Properties predicted by machine learning for real and hypothetical materials (not simulated directly)

VO<sub>2</sub> (No. 12), T/K = 300 / ML-r2SCAN+U+rVV10 / c-axis phonon thermal conductivity k<sub>ph</sub> 13.6 W m-1 K-1
Fe<sub>14</sub>NiGe<sub>4</sub> (No. 227) / ML-r2SCAN / cohesive energy 4.54 eV per atom
SnSi<sub>2</sub>As<sub>4</sub> (No. 121), T/K = 300 / ML-r2SCAN / isochoric volumetric heat capacity 1.57 MJ/(m³ K)
LaIrSn (No. 189) / ML-r2SCAN / unscreened Drude plasma frequency ħω_p 2.83 eV
Zr<sub>6</sub>GaP<sub>2</sub> (No. 189) / ML-r2SCAN+rVV10 / Young's modulus 196 GPa
CaMg<sub>2</sub>Al<sub>9</sub>Zn<sub>7</sub>Ag<sub>2</sub> (No. 12) / ML-r2SCAN / Debye characteristic temperature 366 K
C<sub>7</sub>H<sub>7</sub>BrS<sub>2</sub> (No. 4) / ML-r2SCAN+rVV10 / density-of-states mass m<sub>d</sub>* for holes 7.2 m0
SrPd<sub>2</sub>Zn (No. 166) / ML-r2SCAN / reflectance (λ = 650 nm) 52.6 %
Dy2Mg2PdO7 (P1) / ML-r2SCAN / elastic constant C<sub>33</sub> 254 GPa
BaY<sub>10</sub>MgIn<sub>4</sub>Ru (No. 65) / ML-r2SCAN / elastic constant C<sub>13</sub> 32 GPa
Rb5SBr6Cl3 (C2) / ML-r2SCAN+rVV10 / cohesive energy 2.75 eV per atom
ORhCu<sub>4</sub> (No. 216) / ML-r2SCAN / longitudinal wave velocity 5.21 km s⁻¹